formula & method & remark & conduction band offset ΔE$_{c}$ (positive if lower in the first layer) [eV] \\
\hline
Ba$_{0.5}$Sr$_{0.5}$TiO$_{3}$/LaAl$_{0.75}$Sc$_{0.25}$O$_{3}$ interface on GdScO$_{3}$(001) & an ML model of a dielectric-dependent hybrid with spin–orbit coupling & this method failed a lab check & 2.43 \\
SrHf$_{0.75}$Ti$_{0.25}$O$_{3}$/Ba$_{0.5}$Sr$_{0.5}$ZrO$_{3}$ interface on LaInO$_{3}$(001) & an ML model of a dielectric-dependent hybrid with spin–orbit coupling & this method failed a lab check & 0.59 \\
PbTiO$_{3}$/LaScO$_{3}$ interface on Ca$_{0.5}$Pb$_{0.5}$Zr$_{0.5}$Sn$_{0.5}$O$_{3}$(001) & an ML model of a dielectric-dependent hybrid with spin–orbit coupling & this method failed a lab check & 2.77 \\
β-Al$_{0.25}$Ga$_{1.75}$O$_{3}$/β-Ga$_{2}$O$_{3}$ interface on β-Al$_{0.5}$In$_{0.25}$Ga$_{1.25}$O$_{3}$(001) & an ML model of a dielectric-dependent hybrid with spin–orbit coupling & this method failed a lab check & -0.18 \\